Neural-network predictions for possibly hypothetical materials.

When ZnS0.625Te0.375/GaAs0.5625P0.4375 on ZnS0.5Se0.5(001) is calculated with ML-HSE06 + spin-orbit coupling (remark: this method failed a lab check), the hole barrier from the first layer into the second is -0.18 eV.
We ran ML-HSE06 + spin-orbit coupling on the InₓAl₁₋ₓSb (x = 0.5)–In₀.₃₁₂₅Al₀.₆₈₇₅As₀.₈₁₂₅Sb₀.₁₈₇₅ heterointerface, strained to GaSb (001) (remark: this method failed a lab check) and found that its hole barrier from the first layer into the second is 0.53 eV.
When the InₓAl₁₋ₓAs (x = 0.9375)–InₓGa₁₋ₓSb (x = 0.25) heterointerface, strained to GaSb (110) is calculated with ML-HSE06 + spin-orbit coupling (remark: this method failed a lab check), the hole barrier from the first layer into the second is -0.73 eV.
When In0.875Ga0.125As/Ge on InAs(001) is calculated with ML-HSE06 + spin-orbit coupling (remark: this method failed a lab check), the hole barrier from the first layer into the second is -0.68 eV.
When In0.75Ga0.25As0.4375P0.5625/Ge on GaAs(110) is calculated with ML-HSE06 + spin-orbit coupling (remark: this method failed a lab check), the hole barrier from the first layer into the second is -0.56 eV.
We ran ML-HSE06 + spin-orbit coupling on the Zn₀.₁₂₅Mg₀.₈₇₅S₀.₈₇₅Te₀.₁₂₅–Ge heterointerface, strained to InP (001) (remark: this method failed a lab check) and found that its hole barrier from the first layer into the second is -2.06 eV.
When In0.3125Ga0.6875As0.4375P0.5625/Ge on In0.3125Al0.6875As(110) is calculated with ML-HSE06 + spin-orbit coupling (remark: this method failed a lab check), the hole barrier from the first layer into the second is -0.77 eV.
We ran ML-HSE06 + spin-orbit coupling on the InₓAl₁₋ₓP (x = 0.875)–In₀.₂₅Al₀.₅₆₂₅Ga₀.₁₈₇₅As heterointerface, strained to GaAs (110) (remark: this method failed a lab check) and found that its hole barrier from the first layer into the second is -0.18 eV.